Estimates, from a fitted model

For each compound: ML-estimated stiffness coefficient C12 [GPa]; ML-estimated fusion temperature [K]; ML-estimated volume per atom [Å³]; ML-estimated formation enthalpy [eV/atom]
Mg0.98Ru0.02 | 25 860 22.9 0.00
Mn₂₃P₆ | 75 1363 12.32 -0.34
Gd2Ti2S7 | 50 1544 20.1 -1.85
ErAl6 | 37 1310 18.67 -0.26
Mn₃.₆₂Au₀.₃₈ | 75 1498 13.90 -0.05
Ce₅Sb₃ | 31 2026 31.0 -1.06
Mo₃P₇ | 100 1812 14.66 -0.52
Pr₂Ir₂S₇ | 65 1710 19.46 -1.35
Y2Ti2Si2O11 | 90 1802 11.55 -3.45
Nb₃Sb₂.₅₆Te₄.₄₄ | 55 1582 23.8 -0.48
HoSi₂Ga₂ | 54 1172 19.42 -0.44
Ta₀.₅₂W₀.₄₈ | 190 3308 16.80 -0.10
Na₂Yb₂TiF₁₂ | 26 1085 13.35 -3.79
Ti₀.₉Co₀.₁ | 80 1519 16.79 -0.07
W3As4.49Te2.51 | 52 1517 20.4 -0.17
BaSb₃ | 23 1081 34.1 -0.62
TlCrTe₂ | 25 1106 27.6 -0.38
Ba₁.₄Mg₀.₆PbO₄ | 69 1651 15.15 -2.27
Rb₂Li₃TeCl₉ | 10 622 26.3 -1.62
Cd₂HI₄Br | 13 535 34.0 -0.59
Re₀.₃Fe₀.₇ | 170 1895 12.25 0.02
Co0.07Pt0.93 | 220 1801 14.82 0.02
Al₃Nb₄ | 90 2039 16.71 -0.37
TaInTe₄ | 15 1137 29.9 -0.38